# A fitted model's guesses for possibly hypothetical materials (not calculations)

[ML-r²SCAN] AlLi2K3Ge2S8 [C2, monoclinic]: average LTC at 300 K excluding isotope scattering, from r2SCAN Boltzmann transport calculations = 0.7 W m-1 K-1
[ML-r²SCAN] BiAlRh2Hf2 [I-42d, tetragonal]: hole eff. mass = 0.8 mₑ
[ML-r²SCAN] Pd2ZnBaO6 [P-31m, trigonal], (0001) surface plane: valence band maximum below the vacuum level = 2.8 eV
[ML-HSE06] melt-quenched amorphous Ge32As68 (remark: a learned potential made the glass): predicted energy gap excluding band tails = 1.6 eV
[ML-r²SCAN] Y3PtC [Pm-3m], neutral Y vacancy, Y-rich: defect formation enthalpy ΔH_f = 2.5 eV
[ML-r2SCAN+rVV10] Na2Th2Ir5Si5 [P4/nmm]: formation enthalpy = -0.9 eV atom⁻¹
[ML-r2SCAN+rVV10 with HSE06 band edges] P-62m CaAgAs (0001)/Imma BaPbO3 (121) heterojunction: VBM of CaAgAs relative to BaPbO3 = 1.7 eV
[ML-r²SCAN] amorphous Lu50Zr29Cu21 (remark: a learned potential made the glass): dens. = 9.4 g/cm³
[ML-r2SCAN+U] Li2Ni(TeO4)2 [P21/c]: hole eff. mass = 6 mₑ
[ML-r²SCAN] a-SiO2/(Gd,Ce)O_x/a-HfO2 (Gd:Ce = 75:25 in the interlayer) (remark: a learned potential made the glass; this method failed a lab check; the HfO2 is largely crystalline): V_t shift = -0.48 V
[ML-r2SCAN and r2SCAN+rVV10] Gd3NTe3 [P21/c, monoclinic]: ε(0) = 20
[ML-r2SCAN+rVV10 with HSE06 band edges] P63/mmc Cr2AlC (0001) on a Fm-3m ThO2 (111) substrate (remark: this method failed a lab check): Φ_Bn = 1.8 eV
[ML-r2SCAN+rVV10 with HSE06 band edges] CuPd(110) on Li3PO4(110) (lithiophosphate structure): Φ_Bn = 5.0 eV
[ML-r2SCAN+rVV10] melt-quenched amorphous 93Al2O3-7Y2O3 (mol%) (remark: a learned potential made the glass): dens. = 3.3 g/cm³
[ML-r2SCAN+rVV10] melt-quenched amorphous 53SnO2-30ZnO-17SiO2 (mol%) (remark: a learned potential made the glass): formation energy per atom = -1.9 eV atom⁻¹
[ML-r²SCAN] amorphous Si60Mg34Al6 oxide (remark: a learned potential made the glass): formation energy per atom = -2.9 eV atom⁻¹